# Learned estimates of DFT results for known or invented materials (not calculations)

thallium mercury bromide Tl10Hg3Br16 (space group I4/m), neutral Br monovacancy (V_Br), μ_Br at the Br-rich limit by ML-r2SCAN+rVV10 => E_form 2.04 eV
zirconium carbide Zr8C5 (space group R-3m), neutral C monovacancy (V_C), μ_C at the C-rich limit by ML-r²SCAN => E_form 2.35 eV